# Estimates from a network trained on simulations (not simulated directly)

Formula	Theory	Areal energy density of the interface [J/m^2]
TiOs on a BP(001) substrate	ML-DFT-r2SCAN	1.57